1. Rb3AlGa3Se7 in I-42d, tetragonal: ML-r2SCAN mean linear thermal expansion at 300 K 22.4 ppm/K
2. amorphous germanium-tellurium-selenium (31 at.% Ge, 34 at.% Te and 35 at.% Se): ML-r²SCAN+D3 (remark: a learned potential made the glass) estimated gap without tail states 1.17 eV
3. RuNb(BO3)2 in R-3, rhombohedral: ML-r2SCAN shear modulus 81 GPa
4. C11H16Mo2O2SiW in P-1, triclinic: ML-HSE06 estimated band gap 2.71 eV
5. VCu2Bi in P4_2/mmc, tetragonal: ML-r²SCAN+rVV10 bulk modulus 105 GPa
6. Mg2Cd3InAgS7 in Cm, monoclinic: ML-r²SCAN+rVV10 estimated band gap 1.16 eV
7. (NH4)2AgGaF6 in Fm-3m: ML-r2SCAN electron effective mass 0.51 electron masses
8. Ba8Yb3Hf3ZrNbO24 in P4mm: ML-r2SCAN shear modulus 83 GPa